Estimates for ideal, clean interfaces

crystal; method; remark; work of separation [J/m2]
CuZn(110) on a MgWO₄(010) substrate; ML-r2SCAN+rVV10; this method failed a lab check: a work of adhesion's change between two substrates; 0.54
orthorhombic AuSn₄(001) covered by trigonal Sc₂C(0001); ML-r2SCAN+rVV10; -; 2.41
pyrite-type PtAs₂(100) covered by cubic TiN(100); ML-r2SCAN+rVV10; this method failed a lab check: work of separation; 1.68
tetragonal BaSrTi₂O₆(110) [perovskite (100)] covered by full-Heusler Co₂FeAl(111); ML-r2SCAN+rVV10; this method failed a lab check: work of separation; 1.9
hexagonal BN(0001) covered by tetragonal Ca₄As₂O(001); ML-r2SCAN+rVV10; -; 0.28
rhombohedral NiS(112̄0) covered by MgCu2-type HfMo₂(111); ML-r2SCAN+rVV10; -; 4.11
cubic ZrN(100) covered by C49 HfGe₂(021); ML-r2SCAN+rVV10; -; 1.73
cubic TiCoSb(100) covered by cubic TiN(100); ML-r2SCAN+rVV10; this method failed a lab check: work of separation; 2.07
Nb(110) on a BaO-terminated BaSnO₃(001) substrate; ML-r2SCAN+rVV10; this method failed a lab check: a work of adhesion's change between two substrates; 1.15
double perovskite Ca₃WO₆(001) covered by tetragonal Ti₂N(111); ML-r2SCAN+rVV10; this method failed a lab check: work of separation; 2.04
tetragonal Sr₄As₂O(001) covered by CsCl-type TiRe(100); ML-r2SCAN+rVV10; this method failed a lab check: work of separation; 1.8
hexagonal AlN(112̄0) covered by hexagonal ZnO(101̄0); ML-r2SCAN+rVV10; -; 2.15
P63mc Ru7B3(0001) on Pm-3n Nb3Pt(111); ML-r2SCAN+rVV10; -; 6.08
Fm-3m Mg2Ge(110) on Fddd BaAu2P4(001); ML-r2SCAN+rVV10; -; 1.45
La(111) on a N-terminated Ta₂N(0001) substrate; ML-r2SCAN+rVV10; this method has passed no lab check, and failed one on pairs that react; 3.12
P-3m1 Ta2C(10-10) on Cmc21 Si2N2O(110); ML-r2SCAN+rVV10; this method failed a lab check: work of separation; 3.2
tetragonal LaOF(001) covered by cubic Nb₃Ge(100); ML-r2SCAN+rVV10; this method failed a lab check: work of separation; 1.36
orthorhombic InS(101) covered by cubic TiW(111) [bcc (111)]; ML-r2SCAN+rVV10; this method failed a lab check: work of separation; 3.01
hexagonal Pt₂B(101̄0) covered by trigonal Ti₃O(0001); ML-r2SCAN+rVV10; -; 5.58
tetragonal Sn(100) covered by oP₁₀-CrB₄(100); ML-r2SCAN+rVV10; -; 2.96
rhombohedral RbSmSe₂(101̄1) covered by hexagonal PtSn(101̄0); ML-r2SCAN+rVV10; this method failed a lab check: work of separation; 0.59
Pm-3m ScPt(110) on I41/amd HfSiO4(101); ML-r2SCAN+rVV10; this method failed a lab check: work of separation; 2.24
orthorhombic CaCl₂(110) covered by cubic NiAl(110); ML-r2SCAN+rVV10; this method failed a lab check: work of separation; 0.32
tetragonal Ba₂Nb₅O₉(001) covered by cubic LaZn(100); ML-r2SCAN+rVV10; -; 2.23
Ir(001) on a CaCO₃(101̄4) substrate; ML-r2SCAN+rVV10; this method failed a lab check: a work of adhesion's change between two substrates; 0.9
Fd-3m LaRh2(110) on P-43m Cu3NbSe4(100); ML-r2SCAN+rVV10; this method failed a lab check: work of separation; 1.79
tetragonal InBi(001) covered by cubic Mo₃Ge(100); ML-r2SCAN+rVV10; -; 2.11
P4/mmm CoPt(101) on I41/amd TiO2(112); ML-r2SCAN+rVV10; this method failed a lab check: work of separation; 0.8
orthorhombic CaTi₂O₄(010) covered by orthorhombic CuTe(001); ML-r2SCAN+rVV10; -; 0.93
cubic BaO(100) covered by TiAl3-type NbGa₃(001); ML-r2SCAN+rVV10; this method failed a lab check: work of separation; 1.31
wurtzite-derived Mg₂PN₃(100) covered by hexagonal Nb₄AlC₃(0001); ML-r2SCAN+rVV10; this method failed a lab check: work of separation; 1.63
face-centered cubic Pd(111) covered by Mn5Si3-type Ti₅Si₃(101̄0); ML-r2SCAN+rVV10; -; 5.15